formula & symmetry & system & functional & remark & result \\
\hline
Ba5Si2As2 & Cmce & - & ML-r2SCAN & - & ρ(300 K) 184 micro-ohm cm \\
Ti$_{12}$Ni$_{12}$Ag$_{15}$Sn & P$\bar{6}$m2 & - & ML-r2SCAN & - & K$_{0}$ 137 GPa \\
Li2Ca8O9 & R-3m & - & ML-r2SCAN & - & static dielectric constant κ 14.5 \\
Ti4Cr2Al3C3 & C2/c & (110) surface & ML-r2SCAN & - & γ$_{surf}$ 2.23 J m-2 \\
Cd (10$\bar{1}$0)/ML GaTe & - & - & ML-r2SCAN+rVV10 & - & work of separation without relaxation 0.32 J m-2 \\
S$_{16}$Zn$_{8}$Si$_{7}$O$_{28}$(AsO$_{4}$) & P1 & - & ML-r2SCAN & - & K$_{0}$ 34.4 GPa \\
B$_{16}$H$_{12}$FeN$_{8}$ & C2/c & - & ML-r2SCAN+rVV10 & - & estimated electronic band gap 1.51 eV \\
β-Ga$_{2}$O$_{3}$/β-Al$_{1.25}$In$_{0.5}$Ga$_{0.25}$O$_{3}$ heterojunction (substrate: β-Al$_{0.75}$Ga$_{1.25}$O$_{3}$(001)) & - & - & an ML model of a dielectric-dependent hybrid + SOC & this method failed a lab check & conduction-band edge of β-Al$_{1.25}$In$_{0.5}$Ga$_{0.25}$O$_{3}$ above that of β-Ga$_{2}$O$_{3}$ 0.38 eV \\
Gd$_{5}$Si$_{4}$ (101) & Pnma & - & ML-r2SCAN & - & work function 3.26 eV \\
Ca2CrN3 & C2/c & at 300 K & ML-r2SCAN & - & κ$_{L}$ (isotopically pure) 4.0 W/(m K) \\
interface between Mo (110) and delafossite-type PtCoO$_{2}$ (11$\bar{2}$0) & - & - & ML-r2SCAN+rVV10 & this method failed a lab check & work of separation (WoS) 3.90 J m-2 \\
SnAs$_{2}$O$_{3}$Cl$_{8}$ (010) & P$\bar{1}$ & from the bulk band edges & ML-HSE06 & - & E$_{vac}$ − E$_{VBM}$ 8.47 eV \\
TiGa3 on SiGe(001) & - & - & ML-r2SCAN with HSE06 band edges & this method failed a lab check & Schottky barrier to the conduction band 0.57 eV \\
Cd(0001) on BaF2(110) (fluorite structure) & - & - & ML-r2SCAN+rVV10 & this method failed a lab check & work of separation (WoS) 0.36 J m-2 \\
Se-Sb-Ge-Te glass (25 at.% Sb, 22 at.% Ge and 17 at.% Te, balance Se) & - & - & ML-r2SCAN+D3 & a learned potential made the glass & energy of formation per atom -0.08 eV per atom \\
Rb$_{2}$K$_{3}$NpO$_{6}$ (13$\bar{3}$) & C2/m & - & ML-RPBE & - & adsorption energy of atomic fluorine at the GGA-RPBE level 0.13 eV \\
SrNiO$_{2}$ & P4/mmm & migration of the oxygen interstitial, path: the easiest & ML-r2SCAN on a learned potential's paths & - & barrier height for migration 1.37 eV \\
B-Ta-O glass (cation ratio B:Ta = 74:26) & - & - & ML-r2SCAN with HSE06's shift & a learned potential made the glass; this method failed a lab check & estimated optical gap E$_{opt}$ from Tauc extrapolation 5.22 eV \\
GaZr$_{4}$N$_{3}$ & P6$_{3}$/mmc & - & ML-r2SCAN+rVV10 & - & shear modulus G 126 GPa \\
PbCaPtO$_{3}$ & C2/m & - & ML-r2SCAN & without LO-TO splitting & highest phonon wavenumber at q = 0 (without LO–TO splitting) 630 cm⁻¹ \\
CdSrSn$_{2}$O$_{6}$ & Cmmm & - & ML-r2SCAN & - & CBM effective mass 0.241 mₑ \\
Zr$_{4}$SbAs$_{2}$P & P$\bar{6}$m2 & - & ML-r2SCAN & without LO-TO splitting & highest phonon wavenumber at q = 0 (without LO–TO splitting) 323 cm⁻¹ \\
amorphous Al67Ga24Se9 oxide & - & - & ML-r2SCAN with HSE06's shift & a learned potential made the glass; this method failed a lab check & estimated optical gap E$_{opt}$ from Tauc extrapolation 4.62 eV \\
intermetallic HoNi4Fe8 & #139 & - & ML-r2SCAN & 4f levels left out & estimated electronic band gap 0.00 eV \\
Cu (110)/ML SnSe & - & - & ML-r2SCAN+rVV10 & - & work of separation without relaxation 1.56 J m-2 \\
AcNi$_{3}$MoAs$_{4}$ & P4$_{2}$/mnm & - & ML-PBEsol & - & formation enthalpy -0.54 eV per atom \\
Nb-doped Pt at 650 K & - & - & ML-r2SCAN & - & Gibbs free energy of grain boundary segregation -0.06 eV \\
CaGe$_{7}$N$_{10}$ & Pc & - & ML-PBEsol & - & high-frequency dielectric constant ε$_{∞}$ 5.05 \\
AcTmLu4Cl4O7 & P-1 & - & ML-r2SCAN & - & shear modulus G 35.1 GPa \\
NbRh/GaN (000$\bar{1}$) metal-semiconductor junction & - & - & ML-r2SCAN with HSE06 band edges & this method failed a lab check & Schottky barrier to the conduction band 0.60 eV \\
amorphous Co60Hf23W17 oxide & - & - & ML-r2SCAN+rVV10 & a learned potential made the glass & Young's modulus 87 GPa \\
CaSrAg$_{2}$As$_{2}$ (10$\bar{1}$2) & P$\bar{3}$m1 & from the bulk band edges & ML-HSE06 & - & E$_{vac}$ − E$_{VBM}$ 3.21 eV \\